Estimated by a model fitted to DFT

At the ML-predicted r2SCAN+rVV10 level, P63/mmc Re(10-10) on Pbam Y4C5(010) shows an ideal work of separation of 3.96 J/m². At the ML-predicted r2SCAN+rVV10 level, hexagonal LiPd(10-10) on a B2 PrMg(100) substrate shows an ideal work of separation of 2.78 J/m². At the ML-predicted r2SCAN+rVV10 level, Pnma BeAl2O4(010) on F-43m GaN(100) shows an ideal work of separation of 1.78 J/m². At the ML-predicted r2SCAN+rVV10 level, β-Lu2Si2O7(110) on a trigonal Cs2PtC2(11-20) substrate shows an ideal work of separation of 0.61 J/m². According to ML-predicted r2SCAN+rVV10, CsCl-type TbZn(100) on an orthorhombic antiperovskite Ba3GeO(010) substrate (remark: this method failed a lab check: work of separation) has an ideal work of separation of 1.38 J/m². At the ML-predicted r2SCAN+rVV10 level, Fm-3m NaCl(100) on I-42d CuPN2(101) shows an ideal work of separation of 0.67 J/m². According to ML-predicted r2SCAN+rVV10, CaCu5-type YCo5(11-21) on a CsCl-type YbIn(111) substrate has an ideal work of separation of 2.85 J/m². According to ML-predicted r2SCAN+rVV10, Fm-3m Al(111) on P-3m1 Sm2O2Se(01-11) (remark: this method failed a lab check: work of separation) has an ideal work of separation of 1.01 J/m². According to ML-predicted r2SCAN+rVV10, hexagonal Pd2Si(0001) on a tetragonal MoSi2(101) substrate has an ideal work of separation of 3.22 J/m². At the ML-predicted r2SCAN+rVV10 level, Fm-3m PtIn2(110) on I-42d CuGaSe2(110) (remark: this method failed a lab check: work of separation) shows an ideal work of separation of 0.9 J/m². At the ML-predicted r2SCAN+rVV10 level, tetragonal FeNi(001) on a tetragonal ZrAl3(101) substrate shows an ideal work of separation of 3.42 J/m². According to ML-predicted r2SCAN+rVV10, marcasite-type CuSe2(010) on an orthorhombic TlF(100) substrate (remark: this method failed a lab check: work of separation) has an ideal work of separation of 0.27 J/m². According to ML-predicted r2SCAN+rVV10, cubic KCl(100) on a cubic SrTe(100) substrate has an ideal work of separation of 0.25 J/m². At the ML-predicted r2SCAN+rVV10 level, tetragonal MnF2(110) on a SiC(110) (F-43m) substrate shows an ideal work of separation of 1.97 J/m². According to ML-predicted r2SCAN+rVV10, scheelite-structured HfGeO4(112) with a Ga(010) overlayer (remark: this method failed a lab check: a work of adhesion's change between two substrates) has an ideal work of separation of 1.37 J/m². According to ML-predicted r2SCAN+rVV10, cubic LaB6(111) on a tetragonal PdHg(101) substrate has an ideal work of separation of 1.85 J/m².